Rough figures, taken from calculations and perturbed at random

{"formula": "hafnon (HfSiO4)", "case": "O monovacancy and F occupying one O site on neighbouring sites", "xc": "approximate HSE06", "remark": "the host may rearrange around F_O(-1)", "binding energy (positive if they attract) (F_O(-1) + v_O(-1) → F_O–v_O(-2)) [eV]": 0.34}
{"formula": "diamond", "case": "N substituting for C beside Al substituting for C", "xc": "approximate HSE06", "binding energy (positive if they attract) (Al_C(-1) + N_C(0) → Al_C–N_C(-1)) [eV]": 1.8}
{"formula": "wurtzite AlN", "case": "C-on-N substitution immediately neighbouring one Zr atom in place of a host Al atom", "xc": "approximate HSE06", "binding energy (positive if they attract) (C_N(0) + Zr_Al(+1) → C_N–Zr_Al(+1)) [eV]": -0.04}
{"formula": "silicon", "case": "Si monovacancy immediately neighbouring Bi substituting for Si", "xc": "approximate HSE06", "remark": "at or just beyond a band edge in HSE06", "transition level above valence band (+2/+1) [eV]": 0.33}
{"formula": "diamond-cubic Ge", "sg": "Fd-3m", "case": "empty Ge lattice site in the first coordination shell of the C_Ge substitutional defect", "xc": "approximate HSE06", "pair binding energy (C_Ge(0) + v_Ge(-3) → C_Ge–v_Ge(-3)) [eV]": -0.11}
{"formula": "monoclinic HfO2", "case": "nearest-neighbour pair of one Mg atom in place of a host Hf atom and a single Sc atom replacing Hf", "xc": "approximate HSE06", "charge-conserving binding energy for Mg_Hf(-2) + Sc_Hf(-1) → Mg_Hf–Sc_Hf(-3) [eV]": -0.02}
{"formula": "zinc-blende InP", "sg": "F-43m", "case": "N_P-Si_In complex", "xc": "approximate HSE06", "remark": "at or just beyond a band edge in HSE06", "position of the +1/0 level above the VBM [eV]": 1.22}
{"formula": "theta-Al2O3", "sg": "C2/m", "case": "N atom occupying an O site beside Ga on the Al site", "xc": "approximate HSE06", "binding energy (Fermi level at the valence band's top) [eV]": -0.61}